Approximate values from a learned model (not simulated directly)

Ba2 Ca1 O1 Sb2 Sr1 [No. 71]
functional: ML-HSE
clamped-ion dielectric permittivity ε(∞): 7.52

intermetallic Fe<sub>5</sub>Pd<sub>5</sub>Pt<sub>2</sub> [No. 12]
functional: ML-r²SCAN
ħω_p: 4.94 eV